ML estimates for possibly hypothetical materials (not simulated directly):

When the InAs₁₋ₓSbₓ (x = 0.0625)–Al₀.₄₃₇₅Ga₀.₅₆₂₅As₀.₂₅Sb₀.₇₅ heterointerface, pseudomorphic on GaAs₀.₀₆₂₅Sb₀.₉₃₇₅(001) is calculated with ML-HSE06 with spin–orbit coupling (remark: this method failed a lab check), the VBO (first layer relative to the second layer) is -0.25 eV.
When the AlAs₁₋ₓSbₓ (x = 0.8125)–AlSb heterointerface, pseudomorphic on AlAs₀.₁₂₅Sb₀.₈₇₅(110) is calculated with ML-HSE06 with spin–orbit coupling (remark: this method failed a lab check), the VBO (first layer relative to the second layer) is -0.12 eV.
When the CdₓMg₁₋ₓTe (x = 0.625)–ZnₓMg₁₋ₓTe (x = 0.25) heterointerface, pseudomorphic on CdTe(001) is calculated with ML-HSE06 with spin–orbit coupling (remark: this method failed a lab check), the VBO (first layer relative to the second layer) is 0.19 eV.
We ran ML-HSE06 with spin–orbit coupling on the GaAs₁₋ₓPₓ (x = 0.25)–GaAs₁₋ₓSbₓ (x = 0.375) heterointerface, pseudomorphic on Ge(110) (remark: this method failed a lab check) and found that its VBO (first layer relative to the second layer) is -0.66 eV.
We ran ML-HSE06 with spin–orbit coupling on In0.125Ga0.875As/AlAs0.5Sb0.5 on In0.125Ga0.875As(001) (remark: this method failed a lab check) and found that its VBO (first layer relative to the second layer) is -0.15 eV.
When the InₓGa₁₋ₓAs (x = 0.1875)–AlP heterointerface, pseudomorphic on GaP(001) is calculated with ML-HSE06 with spin–orbit coupling (remark: this method failed a lab check), the VBO (first layer relative to the second layer) is 1.42 eV.
When the Si₁₋ₓGeₓ (x = 0.5625)–Si₁₋ₓGeₓ (x = 0.59375) heterointerface, pseudomorphic on Si(001) is calculated with ML-HSE06 with spin–orbit coupling (remark: this method failed a lab check), the VBO (first layer relative to the second layer) is -0.03 eV.
When the InₓAl₁₋ₓAs (x = 0.1875)–AlAs₁₋ₓSbₓ (x = 0.1875) heterointerface, pseudomorphic on ZnSe(001) is calculated with ML-HSE06 with spin–orbit coupling (remark: this method failed a lab check), the VBO (first layer relative to the second layer) is -0.23 eV.
We ran ML-HSE06 with spin–orbit coupling on the CdSe₁₋ₓTeₓ (x = 0.25)–Hg₀.₁₂₅Zn₀.₃₇₅Mg₀.₅S₀.₁₂₅Te₀.₈₇₅ heterointerface, pseudomorphic on CdS₀.₅Te₀.₅(001) (remark: this method failed a lab check) and found that its VBO (first layer relative to the second layer) is -0.14 eV.
We ran ML-HSE06 with spin–orbit coupling on Cd0.5Mg0.5Te/Cd0.25Mg0.75Se0.625Te0.375 on ZnTe(001) (remark: this method failed a lab check) and found that its VBO (first layer relative to the second layer) is 0.65 eV.
When the InₓAl₁₋ₓAs (x = 0.625)–In₀.₄₃₇₅Al₀.₄₃₇₅Ga₀.₁₂₅As heterointerface, pseudomorphic on GaAs(110) is calculated with ML-HSE06 with spin–orbit coupling (remark: this method failed a lab check), the VBO (first layer relative to the second layer) is 0.12 eV.
When the Hg₀.₃₁₂₅Mg₀.₆₈₇₅Se₀.₁₂₅Te₀.₈₇₅–Hg₀.₃₁₂₅Cd₀.₆₈₇₅S₀.₀₆₂₅Te₀.₉₃₇₅ heterointerface, pseudomorphic on CdTe(001) is calculated with ML-HSE06 with spin–orbit coupling (remark: this method failed a lab check), the VBO (first layer relative to the second layer) is -0.38 eV.
When Hg0.6875Cd0.3125S0.8125Se0.1875/InAs on Zn0.25Cd0.75Se(001) is calculated with ML-HSE06 with spin–orbit coupling (remark: this method failed a lab check), the VBO (first layer relative to the second layer) is -0.64 eV.
We ran ML-HSE06 with spin–orbit coupling on AlAs0.75P0.25/AlP on GaAs(001) (remark: this method failed a lab check) and found that its VBO (first layer relative to the second layer) is 0.26 eV.
We ran ML-HSE06 with spin–orbit coupling on the Si₁₋ₓGeₓ (x = 0.5)–Si₁₋ₓGeₓ (x = 0.4375) heterointerface, pseudomorphic on Ge(001) (remark: this method failed a lab check) and found that its VBO (first layer relative to the second layer) is 0.03 eV.
We ran ML-HSE06 with spin–orbit coupling on the Al₀.₉₃₇₅Ga₀.₀₆₂₅As₀.₇₅P₀.₂₅–InₓAl₁₋ₓAs (x = 0.625) heterointerface, pseudomorphic on InP(110) (remark: this method failed a lab check) and found that its VBO (first layer relative to the second layer) is -0.27 eV.